## NiTe2 contact to 1L PtTe2
ML-r2SCAN+rVV10 results
unrelaxed work of separation: 0.40 J/m²